A fitted model's guesses (not first-principles results):

With ML-DFT (r2SCAN), we obtain for the Ti3Cu4/4H-SiC(000-1) interface an areal energy density of the interface of 1.1 J/m^2. Calculations on the RuO2/AlN(000-1) interface with ML-DFT (r2SCAN) yield an areal energy density of the interface of -3.4 J/m^2. With ML-DFT (r2SCAN), we obtain for Re on InAlP2(110) an areal energy density of the interface of 1.3 J/m^2. Calculations on WGe2 on 4H-SiC(000-1) with ML-DFT (r2SCAN) yield an areal energy density of the interface of 2.1 J/m^2.